A fitted model's guesses for materials that may not exist

Ca$_{2}$SbAs$_{2}$RhO$_{11}$ (space group P2$_{1}$/c); ML-r²SCAN0; electronic permittivity 3.38